Estimated by a model fitted to DFT

Task: estimate the estimated HSE result for C on B's site next to interstitial Cr in h-BN in P63/mmc.
Answer: pairing energy for C_B• + Cr_i• ⇌ (C_B–Cr_i)•• (positive = bound) -0.74 eV